Estimated by a model fitted to DFT

- β-gallium oxide (space group C2/m), carbon-hydrogen pair (C(Ga)–Hᵢ): estimated HSE binding energy (positive if they attract) (C_Ga(+1) + H_i(+1) + 2 e⁻ → C_Ga–H_i(0)) 1.85 eV